compound  symmetry  system  functional  remark  result
R-3m RbTbS2(0001)/Fm-3m Rb2PtCl6(111) heterojunction  -  -  ML-r2SCAN+rVV10 with HSE06 band edges  4f levels left out  valence band offset of RbTbS2 with respect to Rb2PtCl6 2.06 eV
Li3Ca2PaSe6  C2/m  C replacing Se (C_{Se})  ML-HSE  further charges may be stable  (0/+1) thermodynamic transition level above the valence band edge 1.16 eV
Ag2MgSiSe4  I-42m  -  ML-r²SCAN  -  formation energy -0.61 eV/atom
Ba5Ag15Pt8Au12  P4mm  -  ML-r²SCAN  -  formation energy -0.33 eV/atom
IrAu  Cmc21  -  ML-r²SCAN  -  predicted bandgap 0.00 eV
P21/m ZrSe3(001)/F-43m ZnS(100) interface, fit 2  -  -  ML-r2SCAN+rVV10  this method failed a lab check  interface separation energy 0.32 J m⁻²
largely disordered Al3Cd gate on amorphous ZrO2  -  -  ML-r²SCAN  a learned potential made the glass  unrelaxed interfacial separation energy per unit area 2.10 J m⁻²
Ba2MgSb2  Ibam  missing Ba atom (V_{Ba})  ML-r2SCAN+rVV10 with HSE06 band edges  further charges may be stable  (-1/0) thermodynamic transition level above the valence band edge 0.03 eV